* Ge3MoF9 (Cc): ML-DFT (r2SCAN) electron band mass 1.8 m0
* PuHf2NbAg3 (P-42m): ML-DFT (r2SCAN) bulk modulus 105 GPa
* (201) Ag₉Al₆Mn₅ surface (Cmmm, no. 65): ML-DFT (r2SCAN) surface energy per unit area 1.1 J/m²
* Ti₂CaO₄ (Cmcm, no. 63), Ca_Ti + Ti_Ca antisite pair, charge: 0: ML-r²SCAN+U total energy change on exchanging the positions of two nearby atoms 2.1 eV
* Ti₂In₂Se₇ (Fd3̄m, no. 227): ML-r²SCANh high-frequency relative permittivity 13
* amorphous As₄₂S₃₇Ge₁₆Se₅: an ML model of a learned potential density ρ 3.5 g/cm3
* Ca3Y2Si3O12 (I41/acd): ML-DFT (r2SCAN) high-frequency relative permittivity 3.2
* C₁₁H₁₁N₅O₇ (P1̄, no. 2): ML-r²SCAN+U and HSE06 high-frequency relative permittivity 3.0
* Y2SnS (Fd-3m): ML-hybrid DFT (HSE06) estimated band gap E_g 0.0 eV
* GeOs₂SiS₄ (P1, no. 1), neutral Ge vacancy, Ge-rich limit: ML-r²SCAN+rVV10 formation enthalpy 2.9 eV
* Cu₂GeTeS₂ (Cc, no. 9), Zr substituting for Ge: ML-hybrid DFT (HSE06) (remark: further charges may be stable) E(0/+) - E_VBM 0.0 eV
* Fr6I5Br (P-1): ML-r²SCAN+rVV10 effective mass of holes 5 m0
* interface of KₓNa₁₋ₓTaO₃ (x = 0.5) with CaHfₓTi₁₋ₓO₃ (x = 0.75), strained to SrTiO₃ (001): an ML model of a dielectric-dependent hybrid + spin-orbit coupling (remark: this method failed a lab check) valence band lineup (K₀.₅Na₀.₅TaO₃ measured from CaHf₀.₇₅Ti₀.₂₅O₃) 0.0 eV
* UPaAs2O10 (C2/c): ML-r²SCAN and HSE06 static ε_r 11
* Ru(0001) deposited on scheelite-structured BaWO₄(101): ML-r²SCAN+rVV10 with HSE06 band edges Schottky barrier to the conduction band 2.2 eV
* YAgIn3 (I4mm): ML-r²SCAN+rVV10 rigidity modulus 27 GPa